Estimates for ideal, clean interfaces

{"compound": "Hf₅Te₄(110) (I4/m) on top of Bi₂Ir₂O₇(100) (Fd-3m)", "method": "estimated r²SCAN+rVV10", "work of separation [J/m²]": 2.98}
{"compound": "CuInSe₂(110) (I-42d) on top of SiGe(110) (F-43m)", "method": "estimated r²SCAN+rVV10", "work of separation [J/m²]": 1.85}
{"compound": "I4/mcm W5Si3(100) on P42/mnm ZnF2(100)", "method": "estimated r²SCAN+rVV10", "remark": "this method failed a lab check: work of separation", "work of separation [J/m²]": 1.46}
{"compound": "V₃B₂(110) (P4/mbm) on top of Zn(0001) (P6₃/mmc)", "method": "estimated r²SCAN+rVV10", "work of separation [J/m²]": 3.5}
{"compound": "P6222 TaGe2(10-10) on Cmcm ZrTe5(010)", "method": "estimated r²SCAN+rVV10", "work of separation [J/m²]": 1.13}
{"compound": "HgIn(01-12) (R-3m) on top of Ag(110) (Fm-3m)", "method": "estimated r²SCAN+rVV10", "work of separation [J/m²]": 1.67}
{"compound": "Fm-3m PtIn2(111) on Ibam Ti6Ge5(011)", "method": "estimated r²SCAN+rVV10", "work of separation [J/m²]": 2.22}
{"compound": "P42/nmc HfO2(100) on Cmcm InI(010)", "method": "estimated r²SCAN+rVV10", "work of separation [J/m²]": 0.58}
{"compound": "Pnma Ni2Ge(001) on Pnma SrCO3(101)", "method": "estimated r²SCAN+rVV10", "remark": "this method failed a lab check: work of separation", "work of separation [J/m²]": 0.91}
{"compound": "HgPo(110) (Fm-3m) on top of CaBr₂(110) (Pnnm)", "method": "estimated r²SCAN+rVV10", "remark": "this method failed a lab check: work of separation", "work of separation [J/m²]": 0.38}
{"compound": "interface between TiAl(101) and PdSi(011)", "method": "estimated r²SCAN+rVV10", "remark": "this method has passed no lab check, and failed one on pairs that react", "work of separation [J/m²]": 2.96}
{"compound": "Re(0001) on IrSi(011) (MnP structure)", "method": "estimated r²SCAN+rVV10", "remark": "this method has passed no lab check, and failed one on pairs that react", "work of separation [J/m²]": 3.95}
{"compound": "AgCl(100) (Fm-3m) on top of BaWO₄(001) (I4₁/a)", "method": "estimated r²SCAN+rVV10", "work of separation [J/m²]": 0.73}
{"compound": "P-3m1 Nd2O2Se(0001) on F-43m BeS(111)B", "method": "estimated r²SCAN+rVV10", "work of separation [J/m²]": 1.32}
{"compound": "CuAlTe₂(001) (I-42d) on top of Ba₂In₂O₅(100) (Ima2)", "method": "estimated r²SCAN+rVV10", "work of separation [J/m²]": 2.93}
{"compound": "ScTe(10-10) (P6₃/mmc) on top of BiSe₂(10-1) (C2/m)", "method": "estimated r²SCAN+rVV10", "remark": "this method failed a lab check: work of separation", "work of separation [J/m²]": 1.39}
{"compound": "ScPd₃(100) (Pm-3m) on top of CuAlO₂(10-10) (P6₃/mmc)", "method": "estimated r²SCAN+rVV10", "remark": "this method failed a lab check: work of separation", "work of separation [J/m²]": 1.75}
{"compound": "WP₂(021) (Cmc2₁) on top of Zr₅Si₃(10-11) (P6₃/mcm)", "method": "estimated r²SCAN+rVV10", "work of separation [J/m²]": 3.4}
{"compound": "YRh₂(100) (Fd-3m) on top of TiO₂(112) (I4₁/amd)", "method": "estimated r²SCAN+rVV10", "remark": "this method failed a lab check: work of separation", "work of separation [J/m²]": 2.25}
{"compound": "Pm-3m HoHg(110) on I222 Ag2BaSnS4(100)", "method": "estimated r²SCAN+rVV10", "remark": "this method failed a lab check: work of separation", "work of separation [J/m²]": 1.86}
{"compound": "interface between CuPd(110) and Si-terminated La₂SiO₅(010)", "method": "estimated r²SCAN+rVV10", "remark": "this method failed a lab check: a work of adhesion's change between two substrates", "work of separation [J/m²]": 0.97}
{"compound": "C(0001) (P6₃/mmc) on top of V₂O₅(001) (P2₁/m)", "method": "estimated r²SCAN+rVV10", "remark": "this method failed a lab check: work of separation", "work of separation [J/m²]": 0.32}
{"compound": "R-3m Bi(0001) on Pbcn Mo2C(010)", "method": "estimated r²SCAN+rVV10", "work of separation [J/m²]": 1.65}
{"compound": "AgCuS(001) (Cmcm) on top of HgF₂(111) (Fm-3m)", "method": "estimated r²SCAN+rVV10", "work of separation [J/m²]": 1.34}